Estimated by a model fitted to DFT

With estimated r²SCAN+rVV10, we obtain for the Be(0001) (P63/mmc)/CuCrO2(11-20) (R-3m) interface (remark: this method failed a lab check: work of separation) an interfacial work of separation of 1.76 J/m^2.

With estimated r²SCAN+rVV10, we obtain for Ca(001) on a molybdenum disilicide-structured MoSi2(001) substrate (remark: this method has passed no lab check, and failed one on pairs that react) an interfacial work of separation of 2.49 J/m^2.

With estimated r²SCAN+rVV10, we obtain for the TaNi2(001) (I4/mmm)/Y2Si2O7(110) (C2/m) interface (remark: this method failed a lab check: work of separation) an interfacial work of separation of 1.37 J/m^2.

Calculations on Pnnm InS(010) on P-421m BaTe3(100) with estimated r²SCAN+rVV10 yield an interfacial work of separation of 0.6 J/m^2.

Calculations on the Ag3Sn(001) (Pmmn)/RuSb2(010) (Pnnm) interface with estimated r²SCAN+rVV10 (remark: this method failed a lab check: work of separation) yield an interfacial work of separation of 1.39 J/m^2.

With estimated r²SCAN+rVV10, we obtain for the MgAl2O4(100) (Fd-3m)/ZnSe(100) (F-43m) interface an interfacial work of separation of 1.81 J/m^2.

Calculations on Pnma ZrGe(001) on R3m InSe(0001) with estimated r²SCAN+rVV10 (remark: this method failed a lab check: work of separation) yield an interfacial work of separation of 0.7 J/m^2.

With estimated r²SCAN+rVV10, we obtain for the Zr5Ge3(10-10) (P63/mcm)/Mo5Si3(110) (I4/mcm) interface an interfacial work of separation of 3.87 J/m^2.

Calculations on the TaAs(101) (I41md)/TiN(100) (Fm-3m) interface with estimated r²SCAN+rVV10 yield an interfacial work of separation of 1.32 J/m^2.

Calculations on the TaO2(100) (P42/mnm)/GaP(110) (F-43m) interface with estimated r²SCAN+rVV10 (remark: this method failed a lab check: work of separation) yield an interfacial work of separation of 0.33 J/m^2.

Calculations on the ThTe(111) (Pm-3m)/NbSi2(10-10) (P6222) interface with estimated r²SCAN+rVV10 yield an interfacial work of separation of 2.97 J/m^2.

Calculations on Fd-3m Bi2Ir2O7(100) on Pm-3m Ni3Si(100) with estimated r²SCAN+rVV10 yield an interfacial work of separation of 2.06 J/m^2.

Calculations on R-3c AlF3(11-20) on Pnma P2O5(100) with estimated r²SCAN+rVV10 yield an interfacial work of separation of 0.65 J/m^2.

Calculations on the NaBr(100) (Fm-3m)/ZnGa2Te4(100) (I-4) interface with estimated r²SCAN+rVV10 yield an interfacial work of separation of 0.15 J/m^2.

With estimated r²SCAN+rVV10, we obtain for the Co(0001) (P63/mmc)/BaMg2P2(0001) (P-3m1) interface (remark: this method failed a lab check: work of separation) an interfacial work of separation of 1.74 J/m^2.

With estimated r²SCAN+rVV10, we obtain for the Pd4S(100) (P-421c)/AlGaAs2(100) (P-4m2) [zincblende (110)] interface (remark: this method failed a lab check: work of separation) an interfacial work of separation of 2.33 J/m^2.